Estimated by a model fitted to DFT

## polar orthorhombic HfO2, interstitial Cu atom and a single Hf vacancy side by side
estimated HSE06 results
binding energy (positive if they attract) (between neutral defects): 7.15 eV

## rutile SnO2, Sn_O substitutional defect immediately neighbouring Na at a site normally held by Sn
ML-predicted HSE06 results
binding energy (positive if they attract) (between neutral defects): 7.12 eV